At the ML-r²SCAN+rVV10 level, CuPd(110) on top of corundum-structured Al2O3(11−20) (remark: this method failed a lab check) shows an ideal work of separation of 1.31 J/m^2.